Machine-learning estimates, not calculations

crystal; functional; remark; result
P6/mmm TaB2(0001) on P-3m1 PdTe2(0001); surrogate r2SCAN+rVV10; -; ideal work of separation (W_sep) 2.74 J/m^2
I41/amd Sn(110) on R-3c InF3(10-14); surrogate r2SCAN+rVV10; this method failed a lab check: work of separation; ideal work of separation (W_sep) 1.01 J/m^2
Cmcm CaAg(001)/Pm-3m HoMg(110) stack; surrogate r2SCAN+rVV10; -; ideal work of separation (W_sep) 1.56 J/m^2
P-3m1 Co2AlSi2(0001)/Fm-3m Fe3Si(100) stack; surrogate r2SCAN+rVV10; -; ideal work of separation (W_sep) 4.08 J/m^2
R-3m CuRhO2(10-14)/P4_2/nmc HfO2(101) stack; surrogate r2SCAN+rVV10; -; ideal work of separation (W_sep) 1.26 J/m^2
I4/mmm Mn2Au(110)/I4/mmm Sm2O2Te(102) stack; surrogate r2SCAN+rVV10; this method failed a lab check: work of separation; ideal work of separation (W_sep) 1.19 J/m^2
Pnma TiSi(110)/R-3m PdCoO2(0001) stack; surrogate r2SCAN+rVV10; -; ideal work of separation (W_sep) 4.82 J/m^2
P6_3/mmc Sr(10-11)/P6/mmm NbB2(10-11) stack; surrogate r2SCAN+rVV10; -; ideal work of separation (W_sep) 1.96 J/m^2
Fm-3m InTe(111)/P4/mbm Nb3Si2(111) stack; surrogate r2SCAN+rVV10; -; ideal work of separation (W_sep) 2.23 J/m^2
P4/mbm Mo3B2(110) on P-3m1 BaMg2Sb2(0001); surrogate r2SCAN+rVV10; this method failed a lab check: work of separation; ideal work of separation (W_sep) 1.94 J/m^2
C2/m Ni3Sn4(001) on Pm-3m BaSnO3(110); surrogate r2SCAN+rVV10; this method failed a lab check: work of separation; ideal work of separation (W_sep) 1.25 J/m^2
P4/mmm TiAl(101)/Pmmn Cu3Al(021) stack; surrogate r2SCAN+rVV10; -; ideal work of separation (W_sep) 3.32 J/m^2
Ba(110)/MnP-structured NiGe(111) interface; surrogate r2SCAN+rVV10; this method has passed no lab check, and failed one on pairs that react; separation work 2.02 J/m^2
P6_3/mmc ScTe(10-10)/P-3m1 MgI2(0001) stack; surrogate r2SCAN+rVV10; this method failed a lab check: work of separation; ideal work of separation (W_sep) 0.17 J/m^2
Pm-3m FeRh(110)/P2_1 Te2O5(100) stack; surrogate r2SCAN+rVV10; this method failed a lab check: work of separation; ideal work of separation (W_sep) 2.92 J/m^2
P2_1/m HfSe3(001)/Pbcn BiVO4(010) stack; surrogate r2SCAN+rVV10; -; ideal work of separation (W_sep) 0.28 J/m^2